Estimates for ideal, clean interfaces

hexagonal NbB2(0001)/cubic ScSe(100) stack
functional: ML-predicted r2SCAN+rVV10
interface separation energy: 2.82 J/m^2